Rough figures, taken from calculations and perturbed at random

Within approximate HSE06, a complex of the As_N substitutional defect and one Mn atom in place of a host Ga atom at nearest-neighbour separation in wurtzite GaN is found to have a binding energy (positive if they attract) (As_N(0) + Mn_Ga(+2) → As_N–Mn_Ga(+2)) of 1.28 eV.
A Te atom occupying a Si site next to interstitial C in silicon was studied in approximate HSE06 (remark: the host may rearrange around Te_Si–C_i(0)), where its binding energy (attraction positive) for Te_Si(0) + C_i(0) → Te_Si–C_i(0) equals 1.49 eV.
Within approximate HSE06, a N_O substitution next to Sr substituting for Hf in polar orthorhombic HfO2 is found to have a complex binding energy for total charge -3 of -0.69 eV.
The O vacancy directly beside Ge occupying one Al site in α-Al2O3 was studied in approximate HSE06 (remark: Ge_Al–v_O can rearrange into a lower defect), where its reaction energy gain for Ge_Al(+1) + v_O(+2) → Ge_Al–v_O(+3) equals -0.57 eV.
Within approximate HSE06, the 1NN complex of one O atom in place of a host N atom with one Si atom in place of a host B atom in h-BN in P63/mmc is found to have an energy gain upon O_N(+1) + Si_B(-1) → O_N–Si_B(0) of 1.96 eV.
B on Al's site next to Ge on Al's site in wurtzite AlN was studied in approximate HSE06, where its energy released by the reaction B_Al(0) + Ge_Al(+1) → B_Al–Ge_Al(+1) equals 0.2 eV.
Within approximate DFT-HSE06, the complex formed by a vanadium-on-Si substitution and a native C interstitial in 4H-SiC is found to have a binding energy (positive if they attract) (vanadium_Si(0) + C_i(0) → vanadium_Si–C_i(0)) of 2.36 eV.
Within approximate HSE06, the nearest-neighbour pair of a single N atom replacing C and the C interstitial in diamond (C) is found to have a binding energy with pair and constituents neutral of 5.99 eV.